Estimated by a model fitted to DFT

BiTaO4(010) with a MgAl2O4(111) overlayer was studied in ML-predicted r2SCAN+rVV10, where its ideal work of separation equals 2.5 J/m².